Approximate values from a learned model for materials that may not exist (not simulated directly):

ML-HSE06 hybrid DFT run on Yb2(Ge2O4)(PbPO3)2·4H2O [P-1], (100) surface plane, from the bulk band edges finished: ionization energy = 7.30 eV
ML-r2SCAN meta-GGA run on indium silicide (In8Si) [I4/mmm], (301) surface plane finished: work function = 3.95 eV
ML-DFT (PBEsol) run on intermetallic Zr3Pb [I-4] finished: bulk modulus = 102 GPa
ML-HSE06 hybrid DFT run on amorphous As76Y24 oxide (remark: a learned potential made the glass) finished: predicted gap with tail states = 4.61 eV
ML-r2SCAN meta-GGA run on Mg5Sc3Si2IrRu2 [P-6m2] finished: bulk modulus = 95 GPa
ML-r2SCAN meta-GGA run on intermetallic Nb6CoPd [I4/mmm] finished: plasma frequency = 3.93 eV
ML-r2SCAN with HSE06 band edges run on ordered AgIn0.5Ga0.5O2 [P-3m1], Cd at the Ag position (CdAg) (remark: further charges may be stable) finished: transition level above valence band (+1/0) = 1.65 eV
ML-r2SCAN with HSE06 band edges run on La3Sn7/AlGaN2(0001) (remark: this method failed a lab check) finished: electron barrier = 1.52 eV
ML-r2SCAN meta-GGA run on barium niobium oxide (Ba4Nb2O9) [Immm] finished: formation energy = -3.13 eV/atom
ML-r2SCAN+rVV10 run on non-crystalline 54WO3–22.7Ta2O5–13.5GeO2–9.8MgO (mol%) (remark: a learned potential made the glass) finished: density = 5.91 g/cm³
ML-r2SCAN meta-GGA run on C8H6F3IO6S [P-1], (11-1) surface, from the bulk band edges finished: ionization energy = 6.76 eV
ML-r2SCAN+rVV10 run on Ba2GeSe4 [Ama2], (110) surface, from the bulk band edges finished: ionization energy = 6.01 eV
ML-r2SCAN+rVV10 run on yttrium manganese telluride (Y6MnTe2) [P-62m], neutral Mn vacancy (VMn), Mn-rich chemical potentials finished: formation energy = 1.00 eV
ML-HSE06+SOC run on AlAs0.25P0.75/In0.1875Al0.375Ga0.4375P on GaAs(001) (remark: this method failed a lab check) finished: hole barrier from the first layer into the second = -0.21 eV
ML-r2SCAN meta-GGA run on Cu(S) alloy at 650 K finished: free energy of segregation to grain boundaries = -0.97 eV
ML-r2SCAN with HSE06's shift run on non-crystalline 74.6BaO–17.3SiO2–8.1Al2O3 (mol%) (remark: a learned potential made the glass; this method failed a lab check) finished: predicted Tauc gap = 4.55 eV